Values estimated by a neural network for known or invented materials

Pd8PtGe2 [C2/m], (151) surface | ML-DFT-r2SCAN | E_surf 1.45 J/m²
LiCuAl2O4 [R32], (10-11)-oriented surface | ML-DFT-PBEsol | E_surf 1.33 J/m²